Estimates for ideal, clean interfaces

surrogate r2SCAN+rVV10 run on I4/mmm VNi3 (001) on P42/mnm MgF2 (100) (remark: this method failed a lab check: work of separation) finished: work of separation = 0.71 J/m²
surrogate r2SCAN+rVV10 run on I4/mmm NbGa3(112) on R-3m LiPb(11-20) finished: work of separation = 1.53 J/m²
surrogate r2SCAN+rVV10 run on Ni2B (101)–Os (0001) interface (remark: this method has passed no lab check, and failed one on pairs that react) finished: work of separation = 5.16 J/m²
surrogate r2SCAN+rVV10 run on MgCO3 (10−14)–CuAu (101) interface (remark: this method failed a lab check: a work of adhesion's change between two substrates) finished: work of separation = 0.57 J/m²
surrogate r2SCAN+rVV10 run on P63/mmc K3Sb (0001) on Pn-3m Cu2O (111) finished: work of separation = 1.19 J/m²
surrogate r2SCAN+rVV10 run on Nb-terminated Nb2AlC (0001)–Be (0001) interface (remark: this method has passed no lab check, and failed one on pairs that react) finished: work of separation = 4.56 J/m²
surrogate r2SCAN+rVV10 run on Fddd Sc2Se3 (001) on Pbca PdS2 (001) finished: work of separation = 0.41 J/m²
surrogate r2SCAN+rVV10 run on Pnnm CrB4 (001) on P212121 BaSiO3 (001) (remark: this method failed a lab check: work of separation) finished: work of separation = 1.45 J/m²
surrogate r2SCAN+rVV10 run on P3221 SiO2 (01-11) on Fm-3m KF (100) finished: work of separation = 0.41 J/m²
surrogate r2SCAN+rVV10 run on R-3m Bi (0001) on P63/mmc SrIn2P2 (0001) (remark: this method failed a lab check: work of separation) finished: work of separation = 1.18 J/m²
surrogate r2SCAN+rVV10 run on P42/mnm IrO2 (101) on Pm-3m ZrIr3 (100) finished: work of separation = 4.37 J/m²
surrogate r2SCAN+rVV10 run on P63/mmc Ru(0001) on P63/mmc NbSe2(0001) finished: work of separation = 1.9 J/m²
surrogate r2SCAN+rVV10 run on P-6m2 WN (0001) on Fm-3m HfO2 (111) (remark: this method failed a lab check: work of separation) finished: work of separation = 2.38 J/m²
surrogate r2SCAN+rVV10 run on GaN (11−20)–Nb (110) interface (remark: this method failed its lab check) finished: work of separation = 3.01 J/m²
surrogate r2SCAN+rVV10 run on R3m BaTiO3(11-20) on Pm-3m BaZrO3(100) finished: work of separation = 1.29 J/m²
surrogate r2SCAN+rVV10 run on Pm-3m TmTl (100) on Pm-3n V3Si (100) finished: work of separation = 3.07 J/m²
surrogate r2SCAN+rVV10 run on I4/mmm Pt2Si (101) on I-42d AgAlSe2 (101) (remark: this method failed a lab check: work of separation) finished: work of separation = 1.24 J/m²
surrogate r2SCAN+rVV10 run on I4/mmm WSi2 (101) on Fd-3m ZrW2 (110) finished: work of separation = 4.91 J/m²
surrogate r2SCAN+rVV10 run on I4/mcm Hf2Si(001) on F-43m BN(110) (remark: this method failed a lab check: work of separation) finished: work of separation = 2.79 J/m²
surrogate r2SCAN+rVV10 run on Pm-3m KMgH3(110) on P-4m2 AlGaAs2(112) [zincblende (110)] finished: work of separation = 1.17 J/m²
surrogate r2SCAN+rVV10 run on Fm-3m Ir(100) on Fm-3m InTe(100) finished: work of separation = 2.68 J/m²
surrogate r2SCAN+rVV10 run on I41md TaAs (001) on Fm-3m TmN (100) (remark: this method failed a lab check: work of separation) finished: work of separation = 4.6 J/m²
surrogate r2SCAN+rVV10 run on Pnna SnWO4 (010) on R-3 ZnSnF6 (01-12) finished: work of separation = 0.36 J/m²
surrogate r2SCAN+rVV10 run on Pm-3n W(100) on P63/mcm Ti5Si3(10-10) finished: work of separation = 5.22 J/m²